Calculated results with some random noise added

{"compound": "alpha-Al2O3", "space_group": "R-3c", "system": "N on O's site next to interstitial Cu", "method": "approximate HSE", "remark": "the host may rearrange around N_O–Cu_i(-2); the host may rearrange around Cu_i(-1)", "binding energy of the complex for (N_O-Cu_i)²⁻ formed from N_O⁻ + Cu_i⁻ (positive if bound) [eV]": 0.28}
{"compound": "baddeleyite-type hafnia", "system": "N_O–Mg_Hf", "method": "approximate HSE", "binding energy of the complex for neutral defects (positive if bound) [eV]": 2.49}
{"compound": "silicon-I", "system": "F_i–Zn_Si", "method": "approximate HSE", "binding energy of the complex for neutral defects (positive if bound) [eV]": 2.53}
{"compound": "4H-silicon carbide", "system": "complex formed by a vanadium substitutional on silicon and an arsenic substitutional on silicon", "method": "approximate HSE", "binding energy of the complex for (As_Si-vanadium_Si)⁺ formed from As_Si⁺ + vanadium_Si⁰ (positive if bound) [eV]": -0.1}